Surrogate-model predictions

Q: What does ML-estimated r2SCAN+rVV10 give for the anti-ThCr2Si2-type Gd2BiO2(101)/face-centered cubic Rh(110) interface?
A: The ideal work of separation (W_sep) is 2.6 J/m².

Q: What does ML-estimated r2SCAN+rVV10 give for the A15 Nb3Au(111)/orthorhombic SrV2O6(100) interface (remark: this method failed a lab check: work of separation)?
A: The ideal work of separation (W_sep) is 2.1 J/m².

Task: estimate the ML-estimated r2SCAN+rVV10 result for the NbC(001) (rock salt structure)/TiN(001) interface (remark: this method has passed no lab check, and failed one on pairs that react).
Answer: separation work 1.3 J/m²

Task: estimate the ML-estimated r2SCAN+rVV10 result for the hexagonal Co(10-10)/tetragonal WSi2(101) interface.
Answer: ideal work of separation (W_sep) 4.1 J/m²